Rough figures, taken from calculations and perturbed at random.

For Te in place of Ge or Si at the interface of Si0.5Ge0.5 on Ge(001) (1.55×10¹⁴ per cm²) (remark: the alloy is an ordered stand-in), we find the approximate r2SCAN solute segregation energy ΔE_seg referenced to a bulk-like site in Ge to be about -0.2 eV.
The table lists the approximate HSE06 3D migration energy barrier E_m for N hopping between interstitial positions in zinc-blende cadmium telluride (q = +1, unpaired electrons: 2) as 1.01 eV.
For Sb in place of As or P at the interface of In0.5Ga0.5As on InP(001) (1.43×10¹⁴ per cm²), the E(solute at interface) − E(solute in bulk InP) expected from approximate HSE06 is about -0.09 eV.
Turning to W substituting for Hf complexed with Si substituting for Hf in baddeleyite-type hafnia (remark: some electrons of Si_Hf–W_Hf(-3) may be the host's own), the approximate r2SCAN (2-/3-) CTL above the VBM amounts to 4.63 eV.
Based on approximate r2SCAN+rVV10, the work per unit area to rigidly separate the interface for monolayer WSSe (Se side down) on ZrSiSe is estimated at about 0.2 J m-2.
